Estimated by a model fitted to DFT

o-hafnia (Pca21, #29), Zr–P complex (Zr_Hf–P_O) / ML-predicted hybrid DFT (HSE06) / E_b (positive if bound) for P_O[7+] + Zr_Hf[0] ⇌ (P_O-Zr_Hf)[7+] 0.1 eV
SiC (P63mc), W migration by the interstitial mechanism, 4H, charge +1 / ML-DFT (r2SCAN) / migration barrier 2.4 eV
wurtzite AlN (P63mc), B on Al's site next to Sn on Al's site / ML-predicted hybrid DFT (HSE06) (remark: shallow levels aren't counted) / ε(+/2+) − E_v 0 eV